Predictions of a model fitted to DFT for materials that may not exist:

When the (001) surface of Li5NbO5 in C2/m (from the bulk band edges) is calculated with ML-DFT (r2SCAN), the ionization energy is 4.5 eV.

When the (011) face of Ag3ZnLa3Ca2Se3S6 in No. 44 (from the bulk band edges) is calculated with ML-hybrid DFT (HSE06), the ionization energy is 5.7 eV.

When the (001) face of SrZr2O16As4 in No. 14 (from the bulk band edges) is calculated with ML-hybrid DFT (HSE06), the ionization energy is 9.0 eV.

When the (0001) face of Ac4RbK8Cs3I24 in No. 146 (from the bulk band edges) is calculated with ML-r²SCAN+rVV10, the ionization energy is 6.0 eV.

We ran ML-hybrid DFT (HSE06) on the (010) surface of YScO2(O2) in P21/c (from the bulk band edges) and found that its ionization energy is 6.2 eV.

We ran ML-DFT (r2SCAN) on the (10-10) surface of Sr3Ca6Ge2CS12 in P31 (from the bulk band edges) and found that its ionization energy is 4.3 eV.

We ran ML-hybrid DFT (HSE06) on the (110) surface of Sr2Ca(AsO4)2 in C2/m (from the bulk band edges) and found that its ionization energy is 7.1 eV.

We ran ML-DFT (r2SCAN) on the (110) face of AlSc4N5 in No. 87 (from the bulk band edges) and found that its ionization energy is 3.8 eV.

When the (21-34) face of Sc3BO6 in No. 148 (from the bulk band edges) is calculated with ML-DFT (r2SCAN), the ionization energy is 6.3 eV.

We ran ML-hybrid DFT (HSE06) on the (001) surface of C10H12BN3O2 in P-4m2 (from the bulk band edges) and found that its ionization energy is 5.6 eV.

When the (110) face of CrBiO4Cl in No. 12 (from the bulk band edges) is calculated with ML-DFT (r2SCAN), the ionization energy is 8.4 eV.

When the (100) face of TiZrO4 in No. 5 (from the bulk band edges) is calculated with ML-hybrid DFT (HSE06), the ionization energy is 8.6 eV.

We ran ML-DFT (r2SCAN) on the (101) surface of Sr2CuF6 in I4/mmm (from the bulk band edges) and found that its ionization energy is 5.8 eV.

We ran ML-DFT (r2SCAN) on the (05-54) surface of Li9N2Br3 in R-3c (from the bulk band edges) and found that its ionization energy is 4.0 eV.

We ran ML-hybrid DFT (HSE06) on the (110) face of GaCu2O4 in No. 74 (from the bulk band edges) and found that its ionization energy is 6.8 eV.

When the (110) face of BaSi6N8 in No. 44 (from the bulk band edges) is calculated with ML-hybrid DFT (HSE06), the ionization energy is 4.9 eV.

When the (0001) face of SnBe2K2F8 in No. 166 (from the bulk band edges) is calculated with ML-DFT (r2SCAN), the ionization energy is 5.6 eV.

When the (010) face of PbAs2O4 in No. 5 (from the bulk band edges) is calculated with ML-r²SCAN+rVV10, the ionization energy is 6.1 eV.

We ran ML-r²SCAN+rVV10 on the (111) surface of K2TcOCl5 in Pnma (from the bulk band edges) and found that its ionization energy is 5.9 eV.

When the (111) face of ZrCs2Cl6 in No. 225 (from the bulk band edges) is calculated with ML-r²SCAN+rVV10, the ionization energy is 7.1 eV.

We ran ML-DFT (r2SCAN) on the (001) face of Ga2Zn4Mg2LiNaO10 in No. 4 (from the bulk band edges) and found that its ionization energy is 5.7 eV.

When the (010) face of CoBaCl4 in No. 36 (from the bulk band edges) is calculated with ML-r²SCAN+U, the ionization energy is 7.3 eV.

We ran ML-hybrid DFT (HSE06) on the (001) face of CsSbCl4 in No. 2 (from the bulk band edges) and found that its ionization energy is 6.9 eV.

When the (121) face of WLa3Ba4OF19 in No. 49 (from the bulk band edges) is calculated with ML-r²SCAN+U, the ionization energy is 4.9 eV.